Surrogate-model predictions

3C-SiC, V_C-Cu_i pair by ML-HSE06 (remark: shallow levels aren't counted) -> transition level above valence band (+1/0) 1.82 eV
monoclinic HfO$_{2}$ [P2$_{1}$/c, monoclinic], strontium at the hafnium position neighboring interstitial vanadium by estimated HSE (remark: shallow levels aren't counted) -> (+/0) donor level above the valence band 2.98 eV
β-Ga2O3, nearest-neighbour configuration of Sc at a site normally held by Ga and the C_O substitutional defect by surrogate HSE06 -> pair binding energy at total charge +3 -0.11 eV